A fitted model's guesses for materials that may not exist:

ML-r2SCAN+rVV10 and r2SCAN run on CsNdHf4Te6Se4 (#23) finished: ν of the strongest IR band = 144 cm-1